Output of a DFT surrogate for known or invented materials (not calculations).

Mn3In2C (#213) / ML-PBEsol / total DOS at the Fermi energy: 0.65 per eV per atom
CaNi5In7 (Imm2) / ML-r2SCAN / total DOS at the Fermi energy: 0.520 per eV per atom
K2Am3O6 (C2/m) / ML-r2SCAN / total DOS at the Fermi energy: 0.354 per eV per atom
BaSr2LaIn4 (R-3m) / ML-r2SCAN / total DOS at the Fermi energy: 0.64 per eV per atom
TaMn2Ir3Pt2 (#51) / ML-r2SCAN / total DOS at the Fermi energy: 0.513 per eV per atom
Y3Pd2Ga4 (#12) / ML-r2SCAN / total DOS at the Fermi energy: 0.333 per eV per atom
Ca12Cu6Zn (Im-3) / ML-r2SCAN / total DOS at the Fermi energy: 0.79 per eV per atom
WMnB2 (I41md) / ML-r2SCAN / total DOS at the Fermi energy: 0.259 per eV per atom